Machine-learning estimates (not first-principles results).

We ran ML-r2SCAN+rVV10 with HSE06 band edges on Fm-3m Xe(100) on Pnma MoO3(100) and found that its barrier height for holes going from Xe to MoO3 is 1.52 eV.
We ran ML-r2SCAN+rVV10 with HSE06 band edges on Pbcm PbO(100) on P-4m2 Si3Ge(112) [diamond structure (110)] and found that its barrier height for holes going from PbO to Si3Ge is -0.81 eV.
When Pcca BiGaO3(001) on C2/m As2Se3(001) is calculated with ML-r2SCAN+rVV10 with HSE06 band edges, the barrier height for holes going from BiGaO3 to As2Se3 is -1.89 eV.
When SrF2(111)/Nb2O5(100) is calculated with ML-r2SCAN+rVV10 with HSE06 band edges, the barrier height for holes going from SrF2 to Nb2O5 is -1.94 eV.
We ran ML-r2SCAN+rVV10 with HSE06 band edges on RbTbS2(10-11)/Cu2CdGeTe4(001) (remark: 4f levels left out) and found that its barrier height for holes going from RbTbS2 to Cu2CdGeTe4 is -1.60 eV.
When AgAlSe2(101)/SrCl2(111) is calculated with ML-r2SCAN+rVV10 with HSE06 band edges, the barrier height for holes going from AgAlSe2 to SrCl2 is 2.58 eV.
We ran ML-r2SCAN+rVV10 with HSE06 band edges on ZrS2(0001)/HfO2(001) (Pbca) and found that its barrier height for holes going from ZrS2 to HfO2 is 1.94 eV.
We ran ML-r2SCAN+rVV10 with HSE06 band edges on Ia-3 Sc2O3(110) on I222 Ag2SrSnSe4(001) and found that its barrier height for holes going from Sc2O3 to Ag2SrSnSe4 is -2.98 eV.
When AlInP2(112) [zincblende (110)]/SiS2(010) is calculated with ML-r2SCAN+rVV10 with HSE06 band edges, the barrier height for holes going from AlInP2 to SiS2 is 1.25 eV.
When SiO2(001) (I-42d)/BaSnO3(100) is calculated with ML-r2SCAN+rVV10 with HSE06 band edges, the barrier height for holes going from SiO2 to BaSnO3 is -1.83 eV.
We ran ML-r2SCAN+rVV10 with HSE06 band edges on Fd-3m MgSc2S4(100) on P-4m2 AlGaAs2(100) [zincblende (110)], fit 3 and found that its barrier height for holes going from MgSc2S4 to AlGaAs2 is -1.74 eV.
When SiO2(100) (P41212)/InAs(110) is calculated with ML-r2SCAN+rVV10 with HSE06 band edges, the barrier height for holes going from SiO2 to InAs is -3.42 eV.
We ran ML-r2SCAN+rVV10 with HSE06 band edges on KCl(100)/Ag5SbS4(010) and found that its barrier height for holes going from KCl to Ag5SbS4 is -1.58 eV.
We ran ML-r2SCAN+rVV10 with HSE06 band edges on Ba2PbO4(001)/BaZrO3(100) and found that its barrier height for holes going from Ba2PbO4 to BaZrO3 is 0.03 eV.
We ran ML-r2SCAN+rVV10 with HSE06 band edges on Bi2Se3(0001)/RuSi(110) and found that its barrier height for holes going from Bi2Se3 to RuSi is -0.58 eV.
When tetragonal GeO2(110)/ZrCoBi(100) is calculated with ML-r2SCAN+rVV10 with HSE06 band edges, the barrier height for holes going from GeO2 to ZrCoBi is -2.96 eV.
When R-3m GaGeTe(0001) on P42/mmc PtS(100) is calculated with ML-r2SCAN+rVV10 with HSE06 band edges, the barrier height for holes going from GaGeTe to PtS is 0.00 eV.
We ran ML-r2SCAN+rVV10 with HSE06 band edges on Cu2GeS3(010)/GaAs(110) and found that its barrier height for holes going from Cu2GeS3 to GaAs is -0.04 eV.
We ran ML-r2SCAN+rVV10 with HSE06 band edges on InGaAs2(100) [zincblende (110)]/BaSi2O5(100) and found that its barrier height for holes going from InGaAs2 to BaSi2O5 is 2.51 eV.
When F-43m InAs(110) on Pnma TlAgTe(100), fit 2 is calculated with ML-r2SCAN+rVV10 with HSE06 band edges, the barrier height for holes going from InAs to TlAgTe is -0.13 eV.
When P21/m ZrSe3(001) on Pnma LaLuO3(100) is calculated with ML-r2SCAN+rVV10 with HSE06 band edges, the barrier height for holes going from ZrSe3 to LaLuO3 is 0.64 eV.
When InGaSb2(100) [zincblende (110)]/BaO2(001) is calculated with ML-r2SCAN+rVV10 with HSE06 band edges, the barrier height for holes going from InGaSb2 to BaO2 is 1.64 eV.
When LiZnN(110)/Ba4As2O(001), lattice match 2 is calculated with ML-r2SCAN+rVV10 with HSE06 band edges, the barrier height for holes going from LiZnN to Ba4As2O is -0.40 eV.
We ran ML-r2SCAN+rVV10 with HSE06 band edges on Y2Si2O7(110)/WSe2(0001) and found that its barrier height for holes going from Y2Si2O7 to WSe2 is -2.52 eV.
When Fm-3m SrCl2(111) on P-4m2 AlInP2(100) [zincblende (110)] is calculated with ML-r2SCAN+rVV10 with HSE06 band edges, the barrier height for holes going from SrCl2 to AlInP2 is -3.15 eV.
We ran ML-r2SCAN+rVV10 with HSE06 band edges on InGaO3(11-20)/KMgF3(110) and found that its barrier height for holes going from InGaO3 to KMgF3 is 2.66 eV.
We ran ML-r2SCAN+rVV10 with HSE06 band edges on PbS(100)/4H SiC(0001)A and found that its barrier height for holes going from PbS to SiC is 1.48 eV.
When Bi4Ge3O12(100)/cubic SrZrO3(100) is calculated with ML-r2SCAN+rVV10 with HSE06 band edges, the barrier height for holes going from Bi4Ge3O12 to SrZrO3 is -0.44 eV.
We ran ML-r2SCAN+rVV10 with HSE06 band edges on R-3m NaTmS2(10-14) on Pmc21 AlGaN2(010) [wurtzite (10-10)] (remark: 4f levels left out) and found that its barrier height for holes going from NaTmS2 to AlGaN2 is 0.19 eV.
When SrAl4O7(001)/Cu2ZnSnS4(001) is calculated with ML-r2SCAN+rVV10 with HSE06 band edges, the barrier height for holes going from SrAl4O7 to Cu2ZnSnS4 is -2.45 eV.
When Bi2Ti4O11(201)/SrO(100) is calculated with ML-r2SCAN+rVV10 with HSE06 band edges, the barrier height for holes going from Bi2Ti4O11 to SrO is -0.89 eV.
When Ba2Bi2O5(100)/Ca4As2O(001) is calculated with ML-r2SCAN+rVV10 with HSE06 band edges, the barrier height for holes going from Ba2Bi2O5 to Ca4As2O is -1.83 eV.